# Values estimated by a neural network for real and hypothetical materials (not simulated directly)

* zinc(II) selenide (ZnSe) (P63mc), (10-10) surface plane: ML-RPBE RPBE ΔE_ads(*N) 2.7 eV
* Ca0.5Pb0.5Zr0.5Hf0.5O3–BaHf0.25Ti0.75O3 heterointerface, strained to Ba0.5Pb0.5TiO3 (001): an ML model of a dielectric-dependent hybrid+SOC (remark: this method failed a lab check) valence band discontinuity ΔEv (positive if higher in Ca0.5Pb0.5Zr0.5Hf0.5O3) 1.0 eV
* PtSr2O4(210) (Pbca): ML-r²SCAN IP 4.2 eV
* a-S0.8Si0.13Ga0.07: an ML model of a learned potential ρ_mass 2.0 g/cc